Estimates, from a fitted model

Columns: ML-estimated thermal conductivity κ [W/(m K)]; ML-estimated atomic volume [Å³]; ML-estimated Debye temperature θ_D [K]; ML-estimated incompressibility [GPa]; ML-estimated Young's modulus [GPa]
Ba4ErB3O10 1.57, 15.04, 340, 77, 90
Ce0.35Gd0.65 (R-3m) 6.2, 33.7, 150, 29.8, 45
ClFe<sub>3</sub>Se<sub>4</sub> 2.54, 20.9, 210, 29.0, 40
CsO<sub>3</sub>Ta 3.24, 17.42, 260, 65, 100
Cs6Ta4Ge3Pt2Se23 0.54, 30.0, 150, 19.9, 28
Bi2SbSe2.4Te0.6 (P-3m1) 0.53, 29.6, 160, 43.5, 49
F<sub>4</sub>LiSc 5.3, 11.19, 490, 75, 100
LiBSeO 4.02, 16.59, 270, 27.9, 36
GdNaOSe 2.68, 19.74, 280, 60, 80
MgIrO3 7.5, 10.26, 450, 192, 210
Ba<sub>3</sub>In<sub>2</sub>P<sub>4</sub> 1.47, 29.7, 240, 42.6, 62
FeRuTa 12.3, 14.11, 360, 274, 280
Rb2KLaF6 (P21/c) 1.16, 20.8, 240, 30.5, 37
F<sub>8</sub>Li<sub>2</sub>YYb 2.94, 11.90, 400, 79, 100
ScAl7O12 7.6, 9.01, 900, 232, 330
GePSbZn (Cc, #9) 6.1, 23.6, 320, 69, 90